Estimates, from a fitted model

# ML-estimated bulk modulus B [GPa]
AlSn3 54
Li3CaZn3F11 72
MnAg 80
Eu2AlB6 130
ScSb0.99P0.01 64
K1.88Na0.12MgC2O6 56
Ga0.2Sc1.8O 130
Mn3N 150
Hf3NbFe8 180
NiSeH2O5 54
Tb0.65Y0.35 40
Sr2MnAs2O8 77
Ba2BiTeO6 120
Tl2S3 24
Na20Tb2Mn3Te4Se12 31
AgPb2Se3 50
Li2Mg(TiO3)2 110
F2Ni7Se18Te6 52
ZrTa2 (Fd-3m) 150
LaTi3CN 150
KMgC6Br3O3 15
ErNbO4 180
Na2CSINO4 (C2/c) 20
Ni2Ge 180